Output of a DFT surrogate for real and hypothetical materials (not calculations):

TaB2 (0001) (P6/mmm)/RbI (100) (Fm-3m) stack by ML-r²SCAN+rVV10 with HSE06 band edges (remark: this method failed a lab check) -> n-type SBH 1.79 eV